- Ba4Zn5Ca2 in Cccm: ML-DFT-r2SCAN estimated band gap 0.00 eV
- NiScSb in F-43m, absolute temperature 300 K: ML-DFT-r2SCAN isotopically pure lattice thermal conductivity 15.6 W/(m K)
- CuZn(110) on zircon-structured ZrSiO₄(101): ML-r2SCAN+rVV10 (remark: this method failed a lab check) work of separation 1.08 J/m²
- glassy lanthanum hafnium titanium oxide (Hf/(La+Hf+Ti) = 0.14, Ti/(La+Hf+Ti) = 0.11): ML-r2SCAN with HSE06's shift (remark: a learned potential made the glass; this method failed a lab check) estimated Tauc gap 4.74 eV